Estimates from a network trained on simulations for materials that may not exist (not first-principles results)

* CuTe(001) on top of TiGe₂(111): ML-r²SCAN+rVV10 (remark: this method failed a lab check) work of separation 0.42 J m⁻²
* Ba₂Sc₂As₂O in I4/mmm: ML-r2SCAN B_0 54 GPa
* P63/mmc CuAlO2(10-10) on Fd-3m Ge(100), fit 3: ML-r²SCAN+rVV10 with HSE06 band edges valence-band edge of CuAlO₂ above that of Ge -1.98 eV
* InAs₁₋ₓPₓ (x = 0.375)/In₀.₂₅Al₀.₇₅As₀.₄₃₇₅Sb₀.₅₆₂₅ heterojunction, coherently strained to (001)-oriented InP: ML-HSE06+SOC (remark: this method failed a lab check) conduction-band edge of In₀.₂₅Al₀.₇₅As₀.₄₃₇₅Sb₀.₅₆₂₅ above that of InAs₀.₆₂₅P₀.₃₇₅ 0.98 eV
* amorphous Ta62Co23Nb15 oxide: ML-r²SCAN+rVV10 (remark: a learned potential made the glass) energy of formation from the elements -2.84 eV/atom
* Ti₄Nb₇AlB₇P in Cmcm: ML-r²SCAN, quasi-harmonic to first order average linear CTE at 300 K (r2SCAN) 6.0 ppm/°C
* 4H-SiC–a-La₀.₆Sr₀.₄O₀.₇₉N₀.₃₄ interface: ML-r²SCAN with hybrid band edges (remark: a learned potential made the glass; this method failed a lab check) conduction-edge offset (barrier for electrons) -0.71 eV
* Ba₃₁YO₃₁N(111̄) surface in C2/m: ML-r2SCAN ionization potential 2.14 eV
* NiSb₂(010) on top of InNbO₄(010): ML-r²SCAN+rVV10 (remark: this method failed a lab check) work of separation 0.53 J m⁻²
* SbNOF₈ in P1: ML-r2SCAN ΔE_f -1.71 eV/atom
* Ca₈Al₉Ga₄Si₃ in P4/mmm: ML-r2SCAN intraband plasma frequency 2.91 eV
* InSc7Ta16O48 in Fmmm: ML-r2SCAN shear modulus 99 GPa
* Ag₂CuP₄O₁₂(112̄) surface in C2/c: ML-r2SCAN surface formation energy 0.48 J m⁻²
* AuGa₂ on AlGaN₂(0001̄): ML-r2SCAN interfacial energy 1.56 J m⁻²
* amorphous HfO₂–Al₂O₃–SiO₂–TiO₂ (49.7 mol% HfO₂, 21.2 mol% Al₂O₃, 19.4 mol% SiO₂, 9.7 mol% TiO₂): ML-r²SCAN with HSE06's shift (remark: a learned potential made the glass; this method failed a lab check) predicted Tauc-plot optical bandgap 4.44 eV
* Zr in P6₃/mmc, dilute Co impurity: ML-r2SCAN impurity solution energy relative to its pure element 1.00 eV
* KDy2Hf2Cu7O12 in P21/c: ML-r²SCAN+rVV10 B_0 118 GPa
* Sn in the Ti matrix (T = 500 K): ML-r2SCAN GB segregation free energy -0.24 eV
* Co₃Ni₅B(112) surface in I4mm: ML-r2SCAN surface formation energy 2.32 J m⁻²
* Y₂FePt₄Si₃(201) surface in P4̄m2: ML-RPBE ΔE_H₂O* (RPBE) -0.63 eV
* IrSi on AlP(001): ML-r2SCAN interfacial energy 1.38 J m⁻²
* Y3Ga5S9 in Cm: ML-r²SCAN and r²SCAN+rVV10 static ε_r 15.5
* Mg₂HgZnS₄ in I4̄2m, La atom occupying a Hg lattice site: ML-r²SCAN with HSE06 band edges (remark: further charges may be stable) trap level E_t − E_v (+1/0) 2.75 eV
* amorphous Ge₁₉Si₃₄Se₃₅S₁₂ (at.%): ML-r2SCAN (remark: a learned potential made the glass) total dielectric constant (electronic + ionic) 10.4
* Ba9Sr3Te12As8P24 in P2221: ML-r²SCANh high-frequency dielectric constant 8.2
* amorphous Al₀.₈₄La₀.₀₉Y₀.₀₇O₀.₄₇N₀.₆₈: ML-r²SCAN+rVV10 (remark: a learned potential made the glass) E 171 GPa
* Pd6PtHg2 in P42/mnm, (110) surface: ML-r2SCAN energy of hydrogen adsorption with the regularized-restored SCAN (r²SCAN) functional -0.70 eV
* MoPb on amorphous ZrO2: ML-r2SCAN (remark: a learned potential made the glass; this method failed a lab check) Φ_m,eff 4.20 eV
* Na3ScF6 in P21/c, N on F's site: ML-r²SCAN with HSE06 band edges (remark: further charges may be stable) trap level E_t − E_v (0/−1) 4.76 eV
* La3In on 3C-SiC(110): ML-r²SCAN with HSE06 band edges (remark: this method failed a lab check) electron injection barrier 0.65 eV
* Ge₁₅SiO₃₂ in Fmmm: ML-r²SCANh ΔE_f -1.88 eV/atom
* SrZnSn5 in Pbam: ML-HSE06 predicted band gap E_g 0.00 eV